Crystal & Theory & Remark & Conduction band offset (Hg₀.₅Cd₀.₅S relative to In₀.₁₈₇₅Al₀.₈₁₂₅Sb) [eV] \\
\hline
In0.1875Al0.8125Sb/Hg0.5Cd0.5S on In0.625Al0.375As(001) & ML-HSE06 + spin-orbit coupling & this method failed a lab check & -1.25 \\